# Approximate values from a learned model for possibly hypothetical materials

Rb2NaIn2Br9 [P-3m1] by ML-r²SCAN shifted to the HSE06 gap+SOC => energy at which direct absorption first reaches 10 per micrometre 4.2 eV
SrZn3H5 [Pmn21] by ML-r²SCAN+U shifted to the HSE06 gap => energy at which direct absorption first reaches 10 per micrometre 3.3 eV
CuTiTeO6 [C2/c] by ML-r²SCAN shifted to the HSE06 gap => energy at which direct absorption first reaches 10 per micrometre 3.9 eV
Be2Br3Cl [Cm] by ML-r²SCAN+rVV10 shifted to the HSE06 gap => energy at which direct absorption first reaches 10 per micrometre 7.5 eV